ML-hybrid DFT (HSE06) gives K2Si2S5 (C2/c) a predicted E_gap of 4.29 eV.
ML-DFT (r2SCAN) predicts that the (10-14) AsCd2I surface (R-3m, rhombohedral) has an ionization potential of 5.16 eV.
ML-DFT (r2SCAN) predicts that lead titanium oxide (PbTiO3) (Amm2, orthorhombic) has a predicted E_gap of 2.43 eV.
ML-r2SCAN+U gives the (01-1) FeMgO8P2Sr surface (P-1, triclinic) a specific surface energy of 0.65 J/m^2.
ML-DFT (r2SCAN) gives HfMgGa2 (Fm-3m) a room-temperature resistivity of 12.0 μΩ cm.
ML-DFT (r2SCAN) gives NbRhSn half-Heusler a predicted E_gap of 0.78 eV.
ML-DFT (r2SCAN) gives amorphous Ga45B36Ta19 (remark: a learned potential made the glass) a dens. of 8.68 g/cm^3.
ML-DFT (r2SCAN) predicts that RaHfGe3O9 (P-6c2) has a static relative permittivity of 9.5.
ML-hybrid DFT (HSE06) predicts that Cl5Cu5F2 (C2/m, monoclinic) has a predicted E_gap of 0.00 eV.
ML-r2SCAN+rVV10 predicts that AsGe3KP2 (Pnma, orthorhombic) has a conduction-band effective mass of 0.45 m0.
an ML model of a dielectric-dependent hybrid+SOC gives the interface of β-In0.25Al0.75GaO3 with β-Ga0.75Al1.25O3, strained to β-Al0.5Ga1.5O3 (010) (remark: this method failed a lab check) a conduction band offset of β-Al1.25Ga0.75O3 with respect to β-Al0.75In0.25GaO3 of 0.84 eV.
ML-r2SCAN+rVV10 predicts that monolayer ZrS3 on VN(100) has an unrelaxed interfacial cleavage energy of 0.71 J/m^2.
ML-DFT (r2SCAN) gives the amorphous SiO2/FeRu interface (remark: a learned potential made the glass) a work of separation with slabs frozen at the interface geometry of 0.94 J/m^2.
ML-r2SCAN+rVV10 gives AsBi3Mo3 (P6_3/m, hexagonal) a shear modulus G of 31.6 GPa.
ML-r2SCAN+U predicts that barium erbium gallium oxide (BaErGa4O7) (Cc, monoclinic) has a mh of 4.2 m0.
ML-DFT (r2SCAN) predicts that La3GaAg4Sn2Rh2 (I-42m) (remark: without LO-TO splitting) has an ω_max(Γ) of 203 cm-1.
ML-r2SCAN+rVV10 predicts that P6/mmm VB2(10-12) on Pbam PbZrO3(001) (remark: this method failed a lab check) has an ideal work of separation of 2.54 J/m^2.
ML-DFT (r2SCAN) predicts that the (001) surface of Sr4Sc3In (P4/mmm) has an electron work function of 2.78 eV.
ML-DFT (r2SCAN) predicts that the (101) facet of barium lanthanum iron oxide (BaLaFeO4) (Pnma, orthorhombic) (from the bulk band edges) has an ionization potential of 4.34 eV.
ML-r2SCAN, from the Fermi surface gives intermetallic Y5Ni6 (Cmmm, orthorhombic) a mean plasma energy ħω_p of 3.12 eV.
ML-r2SCAN+rVV10 with HSE06 band edges predicts that tetragonal ZrS(001)/rhombohedral MgAl2Se4(0001), fit 2 (remark: this method failed a lab check) has a φBn of 0.14 eV.
ML-DFT (r2SCAN) predicts that Li2MgGeTe4 (I-42m) has an isotopically pure average lattice thermal conductivity at 300 K (r2SCAN, BTE) of 4.2 W m-1 K-1.
ML-hybrid DFT (HSE06) gives Zr at the Y position (Zr_Y) in barium yttrium silver telluride (BaYAgTe3) (Cmcm, orthorhombic) (remark: further charges may be stable) a (+1/0) thermodynamic transition level above the valence band edge of 0.87 eV.
ML-DFT (r2SCAN) predicts that rubidium sodium holmium fluoride (Rb2NaHoF6) (I4/m, tetragonal) (at 300 K) has a monoisotopic lattice thermal conductivity of 0.86 W m-1 K-1.
ML-DFT (r2SCAN) predicts that BeMgN4SiZr (Pc, monoclinic) has a K0 of 169 GPa.
ML-DFT (r2SCAN) predicts that Ba2SnSbN (Imm2) has a predicted E_gap of 0.00 eV.
ML-DFT (r2SCAN) predicts that the (010) Au3GeIn14Mg7Zn7 surface (Cmcm, orthorhombic) has a specific surface energy of 0.59 J/m^2.
ML-DFT (r2SCAN) predicts that Co3Fe3Li3Sc10Si21 (F-43m, cubic) has a K0 of 121 GPa.
ML-hybrid DFT (HSE06) predicts that mercury tin sulfide (HgSn8S) (R3m, rhombohedral) has a predicted E_gap of 0.00 eV.
ML-DD-RSH-CAM gives Mg at the In position (Mg_In) in indium oxide (In2O3) (R-3c, rhombohedral) (remark: further charges may be stable) a (+1/0) thermodynamic transition level above the valence band edge of 0.97 eV.
ML-r2SCAN with HSE06 band edges predicts that In at the As position (In_As) in AlAsGe2 (I-42d, tetragonal) (remark: further charges may be stable) has a (0/−1) thermodynamic transition level above the valence band edge of 0.32 eV.
ML-r2SCAN+rVV10 predicts that C5H9N2O8Tb (C222_1, orthorhombic) has a mh of 6.1 m0.